Estimates, from a fitted model

Columns: ML-estimated lattice constant a [Å]; ML-estimated energy of formation [eV/atom]; ML-estimated thermal conductivity [W/(cm K)]; ML-estimated Debye temperature [kelvin]
Cl1 Ga1 H4 Ni1 Se4 (P4/n, tetragonal) 7.8, -0.44, 0.0179, 213
F4 Na1 Tb1 (Fm-3m, cubic) 5.86, -4.00, 0.0401, 376
F1 I1 La1 (R-3m, rhombohedral) 4.01, -2.84, 0.0254, 168
As2 Pt4 Y1 (P42/mnm, tetragonal) 8.1, -0.76, 0.061, 219
Ca2 F2 O2 Pd1 (I4/mmm, tetragonal) 3.89, -2.88, 0.0437, 447
Hg1 In1 Sr1 (P63mc, hexagonal) 5.40, -0.51, 0.143, 177
Ba1 Ge3 In4 (P4/mmm, tetragonal) 5.71, -0.27, 0.146, 191
Ag1 Gd1 Sn1 (P63mc, hexagonal) 4.68, -0.59, 0.0220, 253
Mn1 O9 Sb2 Sr3 (P63/mmc, hexagonal) 6.10, -2.51, 0.0230, 409
Li0.9TaMn0.045Cu0.005O3 (R3c, rhombohedral) 5.29, -2.92, 0.0421, 489
H1 La1 S1 (Fm-3m, cubic) 4.54, -1.78, 0.0307, 356
TaAlAu2 (Fm-3m) 6.19, -0.28, 0.216, 174
Co2 Ni1 Se2 Sn2 (R-3m, rhombohedral) 5.41, -0.32, 0.0245, 280
Sr0.995LiMg0.005H3 (Pm-3m, cubic) 3.84, -0.58, 0.0452, 555
Mn2.85Mg0.15PtN (Pm-3m) 3.99, -0.51, 0.079, 360
Ba1 Fe2 O7 Pr2 (P42/mnm, tetragonal) 4.39, -2.87, 0.0335, 431
spinel MgDy2Se4 11.6, -1.91, 0.0230, 216
Sb3 Sr3 Y1 (I-43d, cubic) 9.7, -1.21, 0.0115, 223
Bi2 Ru5 (P63cm, hexagonal) 7.8, 0.20, 0.083, 236
Hf1 Nb1 Ru1 Ta1 (Pm-3m, cubic) 3.51, -0.36, 0.463, 270
Ba4NaS8Y (I4/mmm) 10.1, -1.99, 0.0071, 234
N2 Sn1 Ta1 (Pm-3n, cubic) 3.17, -0.67, 0.196, 318
O1 Pb1 Y3 (Pm-3m, cubic) 4.71, -1.66, 0.113, 271
Cs3Re2Te9 (P63/mmc) 9.0, -0.41, 0.0097, 108
Ce3PbCl3 (I4132) 10.6, -1.93, 0.0085, 191
Cu0.925Ga0.555In0.37Mn0.15Se2 (I-42d, tetragonal) 5.84, -0.56, 0.0252, 236
La6 Ni7 Pb16 (Fm-3m, cubic) 6.8, -0.44, 0.121, 169
Bi5 Cr1 Hf10 (I4/mcm, tetragonal) 9.3, -0.36, 0.0256, 181
Au5 F1 (R32, rhombohedral) 6.05, -0.19, 0.58, 136
C1 La1 Ni3 (Pm-3m, cubic) 4.20, -0.34, 0.124, 282
KAlSe2 (I4/mcm) 8.6, -1.36, 0.0160, 207
Os1.92Co0.08B3 (P63/mmc) 3.03, -0.25, 0.51, 577